Compound & Method & Remark & Interfacial work of separation [J/m2] \\
\hline
P21/m ZrSe3(001) on P4/ncc Sr3SiO5(110) & ML-r²SCAN+rVV10 & this method failed a lab check & 0.42 \\
P-6c2 BaTiSi3O9(0001) on Fd-3m LaRh2(111) & ML-r²SCAN+rVV10 & this method failed a lab check & 3.26 \\
P6_3/mmc AlTi4N3(0001)/R-3m PtCoO2(0001) interface, coincidence cell 4 & ML-r²SCAN+rVV10 & this method failed a lab check & 6.96 \\
Fm-3m platinum(100)/Fm-3m lead telluride (110) interface & ML-r²SCAN+rVV10 & this method failed a lab check & 2.43 \\
P31c silicon nitride (10-10)/P4_2/mnm iridium oxide (110) interface & ML-r²SCAN+rVV10 & this method failed a lab check & 2.81 \\
Pnnm nickel diantimonide (010)/I4/mmm KAgO(101) interface & ML-r²SCAN+rVV10 & this method failed a lab check & 0.52 \\
Im-3m Nb(100) on P2/c InTaO4(010) & ML-r²SCAN+rVV10 & this method failed a lab check & 2.63 \\
Pnma scandium aluminate (100)/Fdd2 platinum tetrafluoride (110) interface & ML-r²SCAN+rVV10 & this method failed a lab check & 1.65 \\
P4/mmm CoPt(101)/P4_2/mnm tantalum dioxide (101) interface, coincidence cell 2 & ML-r²SCAN+rVV10 & this method failed a lab check & 2.84 \\
P3_121 selenium(10-10)/R-3m KLaTe2(10-14) interface & ML-r²SCAN+rVV10 & this method failed a lab check & 0.34 \\
P4/nmm thulium oxyiodide (001)/R-3m strontium nitride iodide (10-11) interface & ML-r²SCAN+rVV10 & this method failed a lab check & 0.18 \\
Fm-3m lead telluride (111)/Pnma germanium selenide (100) interface & ML-r²SCAN+rVV10 & this method failed a lab check & 0.34 \\
Pm-3m VIr3(111) on P6/mmm SrAg5(0001), fit 2 & ML-r²SCAN+rVV10 & this method failed a lab check & 2.98 \\
Pm-3m PrMg(100)/R-3 magnesium hexafluorostannate (01-12) interface & ML-r²SCAN+rVV10 & this method failed a lab check & 3.74 \\
C2/m CuAl(10-1)/Amm2 potassium niobate (100) interface & ML-r²SCAN+rVV10 & this method failed a lab check & 0.95 \\
P6/mmm tantalum diboride (0001)/Amm2 La4O4Se3(100) interface & ML-r²SCAN+rVV10 & this method failed a lab check & 2.24 \\
P63/mmc Tl(0001) on Fd-3m YNi2(110) & ML-r²SCAN+rVV10 & this method failed a lab check & 2.18 \\
Fm-3m cobalt(111)/I-42m NiSi3P4(102) interface & ML-r²SCAN+rVV10 & this method failed a lab check & 2.82 \\
Ima2 Sr2In2O5(100) on P-4m2 CdZnTe2(100) [zincblende (110)] & ML-r²SCAN+rVV10 & this method failed a lab check & 1.48 \\
Cmcm hafnium digermanide (010)/P4/mmm TaRu(101) interface & ML-r²SCAN+rVV10 & this method failed a lab check & 3.80 \\
C2/m MnPS3(001) on Cmc21 Mg2PN3(100) & ML-r²SCAN+rVV10 & this method failed a lab check & 0.40 \\
Pm-3m LuMg(110)/F-43m yttrium platinum antimonide (110) interface, coincidence cell 2 & ML-r²SCAN+rVV10 & this method failed a lab check & 2.19 \\
Pm-3m TiIr3(100) on I-42d CuAlS2(101) & ML-r²SCAN+rVV10 & this method failed a lab check & 2.35 \\
Fm-3m rubidium hexachloroplatinate (110)/Im-3m tungsten(110) interface & ML-r²SCAN+rVV10 & this method failed a lab check & 1.45 \\